Note: every value here is a machine-learned estimate of the named method's result; none was calculated or measured. Some random noise has been added.

Estimated pair binding energy (neutral pair from neutral constituents, > 0 is attractive) for an As substitutional on S complexed with the Mo interstitial in 2H-WS2 (P63/mmc, no. 194) (surrogate HSE06): about 1.72 eV.
Based on surrogate HSE06, the binding energy (positive means attraction) for neutral pair from neutral constituents for Mg on Ti's site next to Pt on Ti's site in rutile TiO2 (P42/mnm) is estimated at about 0.9 eV.
Going by surrogate HSE06, the binding energy for neutral defects (energy cost of separating the pair) for interstitial Zn next to interstitial Nb in tetragonal SnO should be about 0.3 eV.
For the O self-interstitial neighboring S at the O position (Oᵢ–S_O) in ZnGaInO₄ (P2/m, monoclinic, long-range-ordered alloy), the binding energy (positive if they attract) (between neutral defects) at the surrogate HSE06 level of theory is 0.2 eV.
With exchange and correlation described by surrogate HSE06, the binding energy (positive if they attract) (between neutral defects) for a vacancy of In next to interstitial N in zinc-blende InP (F-43m) is 2.1 eV.
When a Pt_{i}-Pt_{Sn} pair in α-OSn is treated with surrogate HSE06, the binding energy of the complex (neutral pair from neutral constituents, energy cost of separating the pair) is 1.03 eV.
For a defect pair of a calcium substitutional on zinc and a vacancy on the zinc sublattice in cubic zinc telluride, we find the surrogate HSE06 binding energy (positive if they attract) (between neutral defects) to be 0.4 eV.
We report the surrogate HSE06 pairing energy (neutral pair from neutral constituents, energy released on pairing) for a pair made of O-site Cl and interstitial H in C-type yttrium(III) oxide as about 0.3 eV.
As for the P_S substitutional defect immediately neighbouring substitutional Se on the S site in 1L WS2, the complex binding energy (sum of the two neutral formation energies minus that of the neutral pair) with surrogate HSE06 comes out at 0.8 eV.
Surrogate HSE06 puts the E_b (neutral pair from neutral constituents, positive if bound) for the F_P–Si_P center in gallium monophosphide at 1.6 eV.
Surrogate HSE06 puts the pair binding energy (positive means attraction) for neutral pair from neutral constituents for substitutional W on the Si site neighboring substitutional Au on the Si site in 3C-SiC (F-43m, cubic) at 1.34 eV.
For the binding energy Eb (neutral pair from neutral constituents, positive means attraction) for the complex formed by a F interstitial and a Si atom occupying an As lattice site in zinc-blende GaAs, the surrogate HSE06 value is 1.30 eV.
If you need the binding energy (positive if they attract) (between neutral defects) for the As-Au pair (As$_{\mathrm{O}}$–Au$_{\mathrm{i}}$) in alpha-quartz SiO$_2$ (P3$_2$21, trigonal), surrogate HSE06 gives 1.7 eV.
Property: pairing energy for neutral defects (isolated defects minus complex); system: the Liᵢ-Taᵢ complex in cubic yttrium oxide; surrogate HSE06 value: 0.3 eV.
The surrogate HSE06 prediction for the binding energy (positive if they attract) (between neutral defects) of H_O–Al_i in zircon (ZrSiO4) is about 0.6 eV.
Surrogate HSE06 puts the pairing energy (neutral pair from neutral constituents, > 0 is attractive) for the Li–S complex (Li_i–S_i) in cubic BAs (No. 216) at 1.2 eV.
Method: surrogate HSE06; property: binding energy E_b for neutral defects (energy cost of separating the pair); structure: the Co_i-Al_Y complex in C-type Y2O3; value: about 2.2 eV.
